Values estimated by a neural network for real and hypothetical materials (not simulated directly)

MnCo₂Al₃ (P4/mmm, #123) by ML-DFT-r2SCAN => shear modulus G 105 GPa
OSn₃ (Pm3̄m, #221) by ML-DFT-r2SCAN => enthalpy of formation -0.37 eV per atom
C12H11N3O3 (P-1), (01-1) surface, from the bulk band edges by ML-r2SCAN+rVV10 => ionisation energy 5.49 eV
Ba₂YIn₅O₁₁ (R3m, #160) by ML-DFT-r2SCAN => high-frequency dielectric constant 4.03